# Properties predicted by machine learning

| crystal | theory | remark | dens. [g cm⁻³] |
|---|---|---|---|
| amorphous B2O3–SiO2–WO3 (68.1 mol% B2O3, 23.5 mol% SiO2, 8.4 mol% WO3) | ML-r2SCAN+rVV10 | a learned potential made the glass | 2.28 |
| amorphous Ge20As35Sb3Te42 (at.%) | ML-r2SCAN+rVV10 | a learned potential made the glass | 5.26 |
| amorphous Mo53Al47 oxide | ML-r2SCAN+rVV10 | a learned potential made the glass | 4.25 |
| amorphous Ti0.63Bi0.29Mg0.08O0.83N0.63 | ML-r2SCAN+rVV10 | a learned potential made the glass | 5.65 |
| amorphous As15Sb10Ge9Se66 | ML-r2SCAN+rVV10 | a learned potential made the glass | 4.52 |
| amorphous Al31Sn28Ga25In16 oxide | ML-r2SCAN+rVV10 | a learned potential made the glass | 5.44 |
| amorphous Ge36Te33Ga21Se10 | ML-r2SCAN+rVV10 | a learned potential made the glass | 5.29 |
| amorphous Ge53Te34Se4S9 (at.%) | ML-r2SCAN+rVV10 | a learned potential made the glass | 5.18 |
| amorphous Ge21As26Te53 (at.%) | ML-r2SCAN+rVV10 | a learned potential made the glass | 5.25 |
| amorphous Y0.67Hf0.33O0.92N0.5 | ML-r2SCAN+rVV10 | a learned potential made the glass | 6.60 |
| amorphous Hf0.61Zr0.2Si0.19O1.29N0.48 | ML-r2SCAN+rVV10 | a learned potential made the glass | 7.70 |
| amorphous W79Mo21 | ML-r2SCAN | a learned potential made the glass | 16.35 |
| amorphous In11Ge20Sb26Te43 (at.%) | ML-r2SCAN+rVV10 | a learned potential made the glass | 5.82 |
| amorphous Ge85Sb15 (at.%) | ML-r2SCAN+rVV10 | a learned potential made the glass | 5.50 |
| amorphous Al66P19Si15 oxide | ML-r2SCAN+rVV10 | a learned potential made the glass | 2.78 |
| amorphous Si0.48Ca0.41Al0.11O0.61N0.61 | ML-r2SCAN+rVV10 | a learned potential made the glass | 2.93 |